Estimated by a model fitted to DFT

According to ML-estimated r²SCAN+rVV10, a film of hexagonal VB₂(101̄1) on orthorhombic HfTe₅(010) has a work of separation per unit area of 0.65 J m-2.
According to ML-estimated r²SCAN+rVV10, R32 Ni3S2(01-12) on I-42d CdSnP2(110) (remark: this method failed a lab check: work of separation) has a work of separation per unit area of 1.38 J m-2.
According to ML-estimated r²SCAN+rVV10, a film of cubic LaMg₂(111) on trigonal SrMg₂N₂(0001) (remark: this method failed a lab check: work of separation) has a work of separation per unit area of 1.37 J m-2.
At the ML-estimated r²SCAN+rVV10 level, a film of monoclinic HfTe₃(001) on L21 Co₂FeAl(110) shows a work of separation per unit area of 1.82 J m-2.